Estimated by a model fitted to DFT

monoclinic HfO2, 1NN complex of W substituting for Hf with Li at an interstitial site | surrogate HSE06 | binding energy (positive if they attract) (W_Hf(0) + Li_i(+1) → W_Hf–Li_i(+1)): 0.15 eV